Machine-learning estimates (not first-principles results):

the Ga0.25In0.75P–ZnS0.5Se0.125Te0.375 heterointerface, strained to GaAs (001) was studied in ML-HSE06 with spin–orbit coupling (remark: this method failed a lab check), where its conduction-band edge of ZnS0.5Se0.125Te0.375 above that of In0.75Ga0.25P equals 0.44 eV. InAs0.4375P0.5625/Zn0.5625Cd0.4375Se on ZnSe0.5625Te0.4375(001) was studied in ML-HSE06 with spin–orbit coupling (remark: this method failed a lab check), where its conduction-band edge of Zn0.5625Cd0.4375Se above that of InAs0.4375P0.5625 equals 0.20 eV. Within ML-HSE06 with spin–orbit coupling, Si0.8125Ge0.0625Sn0.125/Hg0.125Zn0.625Mg0.25Se on Zn0.875Cd0.125Se(001) (remark: this method failed a lab check) is found to have a conduction-band edge of Hg0.125Zn0.625Mg0.25Se above that of Si0.8125Ge0.0625Sn0.125 of 0.11 eV. Within ML-HSE06 with spin–orbit coupling, In0.3125Al0.6875As/In0.125Ga0.875As0.75Sb0.25 on GaP(001) (remark: this method failed a lab check) is found to have a conduction-band edge of In0.125Ga0.875As0.75Sb0.25 above that of In0.3125Al0.6875As of 0.11 eV.